Machine-learning estimates, not calculations

Task: estimate the ML-estimated r2SCAN+rVV10 result for a niobium(111)/Zn3Mo2O9(001) junction (remark: this method failed a lab check: work of separation).
Answer: work of separation 2.68 J/m²

Q: What does ML-estimated r2SCAN+rVV10 give for a K2HgO2(001)/tetragonal germanium dioxide (100) junction?
A: The work of separation is 0.33 J/m².

Task: estimate the ML-estimated r2SCAN+rVV10 result for a gadolinium antimonide (100)/zinc(0001) junction.
Answer: work of separation 1.22 J/m²

Q: What does ML-estimated r2SCAN+rVV10 give for a ScRh3(110)/tin(100) junction?
A: The work of separation is 3.56 J/m².

Task: estimate the ML-estimated r2SCAN+rVV10 result for Pm-3m YPt3(100) on P4/mbm Mo3B2(110).
Answer: work of separation 5.24 J/m²

Task: estimate the ML-estimated r2SCAN+rVV10 result for a strontium(10-10)/NbIr(100) junction.
Answer: work of separation 2.92 J/m²

Task: estimate the ML-estimated r2SCAN+rVV10 result for a Mn5Ge3(10-10)/ruthenium(0001) junction.
Answer: work of separation 3.76 J/m²

Q: What does ML-estimated r2SCAN+rVV10 give for an YGe3(010)/HfMo2(111) junction?
A: The work of separation is 4.55 J/m².

Q: What does ML-estimated r2SCAN+rVV10 give for a chromium dioxide (110)/thorium mononitride (111) junction?
A: The work of separation is 4.43 J/m².

Q: What does ML-estimated r2SCAN+rVV10 give for Pm-3m PrMg(100) on P6/mmm ScB2(10-11)?
A: The work of separation is 2.22 J/m².

Q: What does ML-estimated r2SCAN+rVV10 give for P42/m PdS(001) on Fm-3m NaI(100)?
A: The work of separation is 0.41 J/m².

Task: estimate the ML-estimated r2SCAN+rVV10 result for a CoGa3(111)/LaAsTe(001) junction (remark: this method failed a lab check: work of separation).
Answer: work of separation 1.34 J/m²

Q: What does ML-estimated r2SCAN+rVV10 give for a niobium diselenide (0001)/TiW(111) [bcc (111)] junction?
A: The work of separation is 2.87 J/m².

Task: estimate the ML-estimated r2SCAN+rVV10 result for a dinickel boride (101)/nickel diantimonide (010) junction.
Answer: work of separation 2.47 J/m²

Q: What does ML-estimated r2SCAN+rVV10 give for Cmcm LaRh(010) on I4/mmm HfH2(101)?
A: The work of separation is 1.52 J/m².

Q: What does ML-estimated r2SCAN+rVV10 give for a HoRh(110)/CuBSe2(110) junction (remark: this method failed a lab check: work of separation)?
A: The work of separation is 1.74 J/m².

Q: What does ML-estimated r2SCAN+rVV10 give for P4/mmm Ba2Nb5O9(001) on P42/mnm TaO2(110)?
A: The work of separation is 1.57 J/m².

Task: estimate the ML-estimated r2SCAN+rVV10 result for Fd-3m YIr2(100) on Cmce Ta3I7(001) (remark: this method failed a lab check: work of separation).
Answer: work of separation 0.95 J/m²

Task: estimate the ML-estimated r2SCAN+rVV10 result for titanium disilicide (111) (C49 type) with a lanthanum(001) overlayer (remark: this method has passed no lab check, and failed one on pairs that react).
Answer: work of separation 2.57 J/m²

Task: estimate the ML-estimated r2SCAN+rVV10 result for an OsAs2(010)/monoclinic alumina(100) junction.
Answer: work of separation 0.47 J/m²

Task: estimate the ML-estimated r2SCAN+rVV10 result for an iron platinum (001)/zinc oxide (11-20) junction (remark: this method failed a lab check: work of separation).
Answer: work of separation 1.94 J/m²

Task: estimate the ML-estimated r2SCAN+rVV10 result for P6/mmm YB2(10-11) on I41/amd Zr9S2(001).
Answer: work of separation 2.93 J/m²

Task: estimate the ML-estimated r2SCAN+rVV10 result for a Zr5Te4(100)/zirconium tritelluride (10-1) junction.
Answer: work of separation 0.83 J/m²

Task: estimate the ML-estimated r2SCAN+rVV10 result for a titanium trialuminide (001)/dirhodium phosphide (110) junction.
Answer: work of separation 3.83 J/m²